Within ML-RPBE, the W3Te4 (20-1) surface in No. 12 is found to have a surface energy of 0.0 J/m².

AlxGa1−xN (x = 0.8125)/In0.0625Al0.875Ga0.0625N on GaN(0001) was studied in ML-HSE06 with spin–orbit coupling (remark: this method failed a lab check), where its hole barrier from the first layer into the second equals 0.1 eV.

LiNbO3/CaHf0.25Ge0.75O3 on YInO3(001) was studied in an ML model of a dielectric-dependent hybrid with spin–orbit coupling (remark: this method failed a lab check), where its hole barrier from the first layer into the second equals 0.4 eV.

Within ML-DFT (r2SCAN), RhGa3O6 in No. 148 (calculated at 300 K) is found to have an isotopically pure lattice thermal conductivity of 11 W/(m K).

Mg on Cu's site in CuInO2 in R-3m (in the growth that favours it most) was studied in ML-r2SCAN with HSE06 band edges (remark: further charges may be stable), where its formation energy with Fermi level in mid gap equals 2.0 eV.

The (100) surface of Sr2As7Si in P21/m was studied in ML-DFT (r2SCAN), where its surface energy equals 0.4 J/m².

amorphous SiO2/HfO2 with a mixed-oxide dipole layer (75% Sr, 25% Sn) was studied in ML-DFT (r2SCAN) (remark: a learned potential made the glass; this method failed a lab check; the HfO2 is largely crystalline), where its threshold shift equals -0.91 V.

A substitutional Zr impurity at the Ge site (Zr_Ge) in melilite-type ZnBa2Ge2O7 was studied in ML-r2SCAN with HSE06 band edges (remark: further charges may be stable), where its transition level above valence band (0/-1) equals 5.3 eV.

Within an ML model of a dielectric-dependent hybrid with spin–orbit coupling, LaAlxY1−xO3 (x = 0.75)/KNbO3 on KTa0.5Sb0.5O3(001) (remark: this method failed a lab check) is found to have an electron barrier from the first layer into the second of -3.3 eV.

The (101) surface of CaSn(AlO3)2 in P21 (from the bulk band edges) was studied in ML-DFT (r2SCAN), where its ionization energy equals 7.1 eV.

HgRaO2 in No. 166 was studied in ML-DFT (r2SCAN), where its hole mass equals 2.0 m_e.

Ti3Pt5/Si(110), with Ag segregation was studied in ML-DFT (r2SCAN), where its interface energy equals 0.5 J/m².

Within ML-r2SCAN+rVV10, Mo(110) on a wurtzite-type AlN(10−10) substrate (remark: this method failed a lab check) is found to have a work of separation of 3.0 J/m².

a-Ta20Ge25Se55 was studied in ML-r2SCAN+rVV10 (remark: a learned potential made the glass), where its Young's modulus equals 35 GPa.

the P-3m1 La2O3(0001)/P-6m2 NbN(10-10) interface was studied in ML-r2SCAN+rVV10 (remark: this method failed a lab check), where its work of separation equals 1.3 J/m².

Zn3AlPS3 in Pmm2 was studied in ML-hybrid DFT (HSE06), where its electronic permittivity equals 5.6.